Neural-network predictions for possibly hypothetical materials

Formula & Theory & Minimum atom–atom distance between film and substrate [Å] \\
\hline
hexagonal MoTe$_{2}$(0001)/rhombohedral NaRhO$_{2}$(10$\bar{1}$4) interface & ML-r2SCAN+rVV10 & 2.9 \\
tetragonal YSi$_{2}$(103)/rhombohedral BaTiO$_{3}$(11$\bar{2}$0) interface & ML-r2SCAN+rVV10 & 1.7 \\
body-centered cubic Mo(110)/rhombohedral Sb$_{2}$Te$_{3}$(0001) interface & ML-r2SCAN+rVV10 & 2.7 \\
hexagonal WSe$_{2}$(0001)/cubic Ti$_{2}$C(100) interface & ML-r2SCAN+rVV10 & 2.7 \\
Pa-3 PtP2(110) on Pnma YF3(010) & ML-r2SCAN+rVV10 & 2.2 \\
hexagonal MoTe$_{2}$(0001)/trigonal CaMg$_{2}$As$_{2}$(0001) interface & ML-r2SCAN+rVV10 & 3.1 \\
cubic YMg(100)/tetragonal CuAlS$_{2}$(101) interface, fit 2 & ML-r2SCAN+rVV10 & 2.6 \\
CsCl-type TiRe(100)/tetragonal Mn$_{3}$Ga(001) interface & ML-r2SCAN+rVV10 & 2.5 \\